Sc₂₈.₆Hf₉.₅O₆₁.₉ glass by ML-r2SCAN (remark: a learned potential made the glass) → static dielectric constant 20.4
NbGeSe glass (atomic ratio Nb:Ge:Se = 49:19:32) by ML-r2SCAN (remark: a learned potential made the glass) → static dielectric constant 18.2